formula, space group, method, Debye temperature of the mean phonon frequency [K]
Ni2TlAlS4, #15, ML-r²SCAN, 412